Ag2Ba2NiO2S2 (No. 139) | ML-DFT-r2SCAN | longitudinal wave velocity: 4.5 km s⁻¹